Output of a DFT surrogate for known or invented materials:

1. 4M-YSeF, Y on the Se site: ML-HSE06 (remark: further charges may be stable) transition level above valence band (+1/0) 2.50 eV
2. Cu$_2$Si$_2$BiSbS$_8$ [P3m1], vanadium incorporated on the Bi sublattice: ML-DD-RSH-CAM (remark: further charges may be stable) transition level above valence band (+1/0) 0.01 eV
3. CsY2InSe4 [Pm], interstitial In: ML-DD-RSH-CAM (remark: further charges may be stable) transition level above valence band (+1/0) 1.64 eV
4. C6H5K2NaO7 [P-1], F on O's site: ML-HSE06 (remark: further charges may be stable) transition level above valence band (+1/0) 3.17 eV
5. Ag$_2$V$_4$O$_{11}$ [C2/m], W incorporated on the vanadium sublattice: ML-r²SCAN with HSE06 band edges (remark: further charges may be stable) transition level above valence band (+1/0) 1.85 eV
6. KS$_2$O$_3$ [Cc], F incorporated on the O sublattice: ML-HSE06 (remark: further charges may be stable) transition level above valence band (+1/0) 2.19 eV
7. CuInZrS$_3$ [Pnma], C incorporated on the Cu sublattice: ML-HSE06 (remark: further charges may be stable) transition level above valence band (+1/0) 0.77 eV
8. Sr$_2$Te$_2$S$_5$ [P-1], interstitial Te: ML-r²SCAN+rVV10 with HSE06 band edges (remark: further charges may be stable) transition level above valence band (+1/0) 0.77 eV
9. GaP [F-43m], Sn incorporated on the Ga sublattice: ML-HSE06 (remark: further charges may be stable) transition level above valence band (+1/0) 2.20 eV
10. MoP$_2$ [P6$_3$/mmc], P on the Mo site: ML-r²SCAN+rVV10 with HSE06 band edges (remark: further charges may be stable) transition level above valence band (+1/0) 0.33 eV
11. MoSe$_2$ [R3m], F incorporated on the Se sublattice: ML-HSE06 (remark: further charges may be stable) transition level above valence band (+1/0) 0.67 eV
12. InN [F-43m], S incorporated on the N sublattice: ML-r²SCAN with HSE06 band edges (remark: further charges may be stable) transition level above valence band (+1/0) 0.51 eV
13. Si$_3$N$_4$ [P31c], N monovacancy: ML-DD-RSH-CAM (remark: further charges may be stable) transition level above valence band (+1/0) 3.33 eV
14. TlIn2SiSn2P3O15 [P21/c], interstitial O: ML-DD-RSH-CAM (remark: further charges may be stable) transition level above valence band (+1/0) 1.69 eV
15. ZnSn2O5 [Cmcm], Cl on O's site: ML-r²SCAN with HSE06 band edges (remark: further charges may be stable) transition level above valence band (+1/0) 2.71 eV
16. stannite Ag$_2$CdSnS$_4$, Co incorporated on the Cd sublattice: ML-r²SCAN+rVV10 with HSE06 band edges (remark: further charges may be stable) transition level above valence band (+1/0) 0.14 eV